This document contains no calculations or measurements, only machine-learned estimates of what each named method would give. Some random noise has been added.

Here the pair binding energy (positive means attraction) for neutral pair from neutral constituents for substitutional H complexed with substitutional Ni in Si (silicon) is given by ML-estimated DFT-HSE06 as 1.5 eV.
What does ML-estimated DFT-HSE06 give for the binding energy of the added interstitial of the complex formed when the niobium interstitial joins a vacant site bordered by four P in substitutional positions in diamond cubic Si (Fd-3m) (remark: all defects neutral)? about 1.1 eV.
The ML-estimated DFT-HSE06 result for the pairing energy (neutral pair from neutral constituents, positive = bound) of an indium-for-germanium substitution next to a zirconium-for-germanium substitution in zinc blende SiGe (an ordered alloy) is about 0.53 eV.
For Br at the Ge position next to Cr at the Si position in zinc-blende Si0.5Ge0.5 (ordered alloy phase), the ML-estimated DFT-HSE06 binding energy (positive if they attract) (between neutral defects) is 2.3 eV.
ML-estimated DFT-HSE06 predicts the binding energy (positive if they attract) (between neutral defects) for the Ni_Si-Na_Si associate in Si-I to be about 1.63 eV.
ML-estimated DFT-HSE06 puts the binding energy Eb (positive = bound) for neutral pair from neutral constituents for a Ta–Ga defect pair (Ta(Si)–Ga(Ge)) in zinc-blende Si0.5Ge0.5 (F-43m, an ordered alloy) at about 1.0 eV.
For the binding energy (positive if they attract) (between neutral defects) of the (Hf_i + Mn_Ge) complex in zinc-blende SiGe (an ordered alloy), ML-estimated DFT-HSE06 yields 2.9 eV.
For the complex formed when a single gold interstitial joins a vacant site bordered by one Sb in substitutional positions in diamond cubic Si (Fd-3m), the interstitial trapping energy (energy before capture minus energy after, neutral charge states throughout) at the ML-estimated DFT-HSE06 level of theory is 4.89 eV.
